| compound | space group | case | functional | remark | result |
|---|---|---|---|---|---|
| Au3B2 | P4/mbm | (311) surface | ML-PBEsol | - | electron work function 5.12 eV |
| Y₂(CN₂)NCl | Cmmm, no. 65 | - | ML-r2SCAN | - | bulk elastic modulus 94 GPa |
| ordered Mg₀.₅Cd₀.₅Po | R3m, no. 160 | (11-20) facet, from the bulk band edges | ML-HSE06 | - | ionization potential 5.45 eV |
| Ir(100)/MoSe₂ monolayer | - | - | ML-r2SCAN+rVV10 with HSE06 band edges | this method failed a lab check | n-type Schottky barrier height 0.93 eV |
| ZnSe/Si₀.₈₄₃₇₅Ge₀.₁₅₆₂₅ heterojunction (substrate: Zn₀.₂₅Mg₀.₇₅S(001)) | - | - | ML-HSE06+SOC | this method failed a lab check | valence band step from Si₀.₈₄₃₇₅Ge₀.₁₅₆₂₅ to ZnSe -0.84 eV |
| Ca₅Rh₂Au | I4/mcm, no. 140 | (100) facet | ML-RPBE | - | RPBE-calculated sulfur adsorption energy ΔE_S* -2.74 eV |
| HfZr₅MnSb₇ | P-4m2, no. 115 | - | ML-r2SCAN | - | formation energy per atom -0.70 eV atom⁻¹ |
| ReIn₁₆Sn₇Ge₈As₃₂ | P-4, no. 81 | - | ML-r2SCAN | - | formation energy per atom -0.16 eV atom⁻¹ |
| SrMgSiO4 | C2 | - | ML-r2SCAN | without LO-TO splitting | maximum zone-center phonon frequency (no LO-TO splitting) 990 1/cm |
| Ca2MgWO6 | P21/c | Li on Ca's site | ML-DD-RSH-CAM | further charges may be stable | transition level ε(+/0) measured from the VBM 1.77 eV |
| a-Sn₀.₅₄Al₀.₃₅W₀.₁₁Ox | - | - | ML-r2SCAN with HSE06's shift | a learned potential made the glass; this method failed a lab check | estimated E_Tauc 3.49 eV |
| Rb₃NaHf₂F₁₂ | P-31m, no. 162 | - | ML-HSE06 | - | ion-clamped dielectric constant 1.99 |
| Al(111) on TiSi-ended Ti5Si3(10−11) (Mn5Si3 structure) | - | - | ML-r2SCAN+rVV10 | this method failed a lab check | interfacial work of separation 2.63 J/m² |
| RhTe₂/BiOCl monolayer | - | - | ML-r2SCAN+rVV10 | - | unrelaxed W_sep 0.23 J/m² |
| H2BOCl3 | P21/c | - | ML-r2SCAN+rVV10 | - | hole eff. mass 7.5 m_0 |
| MgTi5Pt6 | Immm | - | ML-r2SCAN | - | estimated bandgap energy 0.00 eV |